Machine-learning estimates, not calculations

## monoclinic MoO₂(10-1)/cubic LaPt₂(111) interface
surrogate r2SCAN+rVV10 results
work of separation: 3.05 J/m²

## tetragonal Hf₅Te₄(110)/TiO₂(100) (P4₂/mnm) interface
surrogate r2SCAN+rVV10 results
remark: this method failed a lab check: work of separation
work of separation: 1.05 J/m²

## P4/nmm NaMgAs(101) on P-3m1 CaMg2As2(10-11)
surrogate r2SCAN+rVV10 results
work of separation: 1.04 J/m²

## hexagonal Co(0001)/trigonal CaMg₂As₂(10-11) interface
surrogate r2SCAN+rVV10 results
remark: this method failed a lab check: work of separation
work of separation: 1.25 J/m²